* Y₂TmH₃O₃ (P3, #143): ML-DFT (r2SCAN) ε∞ 4.48
* Sr₃Ca₃La₂Zn₃N₈ (Pna2₁, #33): ML-DFT (r2SCAN) ε∞ 6.57
* La₂InTlO₆ (P2₁/c, #14): ML-DFT (r2SCAN) ε∞ 4.98
* Li₂ScNb₂F₁₃ (R3̄m, #166): ML-r2SCAN and HSE06 ε∞ 2.18
* Ba₇Zr₇Ag₆SeS₂₃ (Pnma, #62): ML-r2SCAN and r2SCAN+rVV10 ε∞ 7.34
* La₃Ta₂N₅Se₂ (I4/mmm, #139): ML-hybrid DFT (HSE06) ε∞ 9.5
* Ca₃W₂S₉ (R3̄c, #167): ML-hybrid DFT (HSE06) ε∞ 5.93
* LiGaO₂ (R3̄m, #166): ML-hybrid DFT (HSE06) ε∞ 3.35
* La3LuO6 (Ia-3): ML-hybrid DFT (HSE06) ε∞ 3.73
* Mg₆TiO₈ (Cmcm, #63): ML-hybrid DFT (HSE06) ε∞ 3.22
* TiZn₂CoF₁₂ (P1̄, #2): ML-r2SCAN and HSE06 ε∞ 2.76
* Ac₂Ti₂Nb₃AgO₁₅ (I4₁md, #109): ML-DFT (r2SCAN) ε∞ 5.44
* Zn4SeTe3 (P-43m): ML-DFT (r2SCAN) ion-clamped dielectric constant (r²SCAN) 7.49
* Ca₂BeP₂ (Cmc2₁, #36): ML-DFT (r2SCAN) ε∞ 7.80
* Sc2Al3InGa2O12 (P2/c): ML-DFT (r2SCAN) ion-clamped dielectric constant (r²SCAN) 3.69
* C₈H₁₁NO₂S (P1̄, #2): ML-hybrid DFT (HSE06) ε∞ 2.70
* InGa₂F₉ (P3̄c1, #165): ML-DFT (r2SCAN) ion-clamped dielectric constant (r²SCAN) 2.19
* Li₂MnSiS₄ (Pmn2₁, #31): ML-DFT (r2SCAN) ε∞ 4.37
* SrCa₂SnS₄ (Cm, #8): ML-DFT (r2SCAN) ion-clamped dielectric constant (r²SCAN) 6.63
* YCoIrO6 (P-31c): ML-hybrid DFT (HSE06) ε∞ 7.23
* K3TaNb2O9 (P2/c): ML-DFT (r2SCAN) ion-clamped dielectric constant (r²SCAN) 4.39
* BaSiB₂S₆ (P1, #1): ML-DFT (r2SCAN) ε∞ 5.47
* Li₃NiFe₄O₈ (C2/m, #12): ML-r2SCAN+U and HSE06 ε∞ 5.22
* Pb₄O(PO₄)₂ (P2₁/c, #14): ML-DFT (r2SCAN) ion-clamped dielectric constant (r²SCAN) 4.00
* Ag₂BeF₈ (P2₁/c, #14): ML-DFT (r2SCAN) ε∞ 2.95
* Zn₄SiO₆ (I4̄2d, #122): ML-DFT (r2SCAN) ion-clamped dielectric constant (r²SCAN) 3.46
* GaCrF₃ (P1̄, #2): ML-HSE06, on the structure from r2SCAN+U ε∞ 3.79
* Li₇AgSb₈O₁₆ (C2/c, #15): ML-hybrid DFT (HSE06) ε∞ 4.00
* Y₃InO₆ (R3̄c, #167): ML-DFT (r2SCAN) ion-clamped dielectric constant (r²SCAN) 3.90
* K₃TeO₃F₃ (R3, #146): ML-DFT (r2SCAN) ε∞ 2.27
* Rb₂V₄O₁₀(SeO₃) (P1, #1): ML-HSE06, on the structure from r2SCAN HSE06 electronic dielectric constant 3.18
* Hf₂TcW₃Se₄S₁₀ (R3̄m, #166): ML-r2SCAN and r2SCAN+rVV10 ε∞ 10.4